Estimates for ideal, clean interfaces

At the ML-estimated r2SCAN+rVV10 level, P4/nmm ThOSe(001) on F-43m GaP(100) shows a work of separation of 0.67 J/m².

According to ML-estimated r2SCAN+rVV10, orthorhombic Pd<sub>3</sub>S(001)/cubic GaN(110) (remark: this method failed a lab check: work of separation) has a work of separation of 1.94 J/m².

According to ML-estimated r2SCAN+rVV10, P63/mmc Tl(10-11) on P63/mmc YSF(0001) (remark: this method failed a lab check: work of separation) has a work of separation of 0.42 J/m².

At the ML-estimated r2SCAN+rVV10 level, orthorhombic V<sub>2</sub>B<sub>3</sub>(010)/orthorhombic V<sub>3</sub>B<sub>4</sub>(110) shows a work of separation of 5.42 J/m².

According to ML-estimated r2SCAN+rVV10, F-43m BN(110) on Pbam Pb3O4(100) has a work of separation of 0.89 J/m².

According to ML-estimated r2SCAN+rVV10, cubic AuZn(110)/tetragonal ZrH<sub>2</sub>(101) has a work of separation of 2.09 J/m².

At the ML-estimated r2SCAN+rVV10 level, a film of Hf(0001) on CrB-structured YSi(010) (remark: this method has passed no lab check, and failed one on pairs that react) shows a work of separation of 2.34 J/m².

At the ML-estimated r2SCAN+rVV10 level, cubic CuS<sub>2</sub>(110)/cubic GeTe(100) (remark: this method failed a lab check: work of separation) shows a work of separation of 0.54 J/m².